# Properties predicted by machine learning for possibly hypothetical materials

ML-DFT-r2SCAN run on Lu₄MgAlVCr₂O₁₆ (P1) finished: predicted E_gap = 0.2 eV
ML-DFT-r2SCAN run on Tl₂TaVS₄ (P6̄m2) finished: predicted E_gap = 0.0 eV
ML-r2SCAN+rVV10 run on Ba6Zr4MnSe15 (Pbam) finished: predicted E_gap = 0.7 eV
ML-DFT-r2SCAN run on Sr₂CoGaN (P3) finished: predicted E_gap = 0.0 eV
ML-DFT-r2SCAN run on Zn₅RhPt₆ (Immm) finished: predicted E_gap = 0.0 eV
ML-r2SCAN+rVV10 run on Cs₂Al₂Tl₃ (Pbca) finished: predicted E_gap = 0.0 eV
ML-DFT-r2SCAN run on potassium tungstate (K₂WO₄) (I4/mmm) finished: predicted E_gap = 2.0 eV
ML-DFT-r2SCAN run on TaAg₆As₂Se₁₂ (P6₃/mmc) finished: predicted E_gap = 0.0 eV
ML-DFT-r2SCAN run on Cr3CF3 (Pbcn) finished: predicted E_gap = 0.4 eV
ML-r2SCAN+rVV10 run on BaSbTeAuSe₂ (Cmmm) finished: predicted E_gap = 0.0 eV
ML-DFT-r2SCAN run on Nb₈Sr (R3̄) finished: predicted E_gap = 0.0 eV
ML-DFT-r2SCAN run on Sr₈O₇(O₂) (Pmma) finished: predicted E_gap = 3.4 eV
ML-DFT-r2SCAN run on Mg2Co5ZnN2 (P4/mbm) finished: predicted E_gap = 0.0 eV
ML-r2SCAN+U run on Fe₂Ni₃Ge₃Te₃O₃ (P4mm) finished: predicted E_gap = 0.0 eV
ML-DFT-r2SCAN run on AgMg₂(PO₄)₂ (P2₁/c) finished: predicted E_gap = 0.8 eV
ML-DFT-r2SCAN run on LaZrPdAg (R3m) finished: predicted E_gap = 0.0 eV
ML-DFT-PBEsol run on ordered GeTe₀.₇₅Se₀.₂₅ (P2/c) finished: predicted E_gap = 0.2 eV
ML-r2SCAN+rVV10 run on NaTl₂PbCl₅ (Cmc2₁) finished: predicted E_gap = 3.1 eV
ML-DFT-r2SCAN run on SrMgRh₂Ga₂ (P3̄m1) finished: predicted E_gap = 0.0 eV
ML-DFT-r2SCAN run on Hf₄Pb₂C₃ (P3̄m1) finished: predicted E_gap = 0.0 eV
ML-r2SCAN+rVV10 run on PdGaF₇ (P2₁/c) finished: predicted E_gap = 1.4 eV
ML-DFT-r2SCAN run on Hf₄IrRu₂Pt (Pmm2) finished: predicted E_gap = 0.0 eV
ML-DFT-r2SCAN run on Na₂Ni₄Sn₃P₃Pd₁₆ (P3m1) finished: predicted E_gap = 0.0 eV
ML-DFT-r2SCAN run on LaY3HfTi3Fe2 (P2/c) finished: predicted E_gap = 0.0 eV